Estimates, from a fitted model

Columns: ML-estimated energy gap [electronvolts]; ML-estimated mean atomic volume [Å³]
NaTe<sub>2</sub>V | 0.38 26
OSSn | 2.4 17.8
BaH<sub>1.96</sub>N<sub>0.04</sub> | 3.2 18.4
Cu<sub>7</sub>GeIO<sub>5</sub> | 1.9 14.4
Sn<sub>0.2</sub>Ag<sub>2</sub>As<sub>0.8</sub>S<sub>3</sub> | 1.8 22
Ba<sub>2</sub>O<sub>18</sub>P<sub>4</sub>Te<sub>3</sub> (C2/c) | 4.6 14.5
AlSb<sub>0.03</sub>As<sub>0.97</sub> | 2.1 23
Mo<sub>0.26</sub>W<sub>0.74</sub>S<sub>1.3</sub>O<sub>0.7</sub> | 1.8 16.1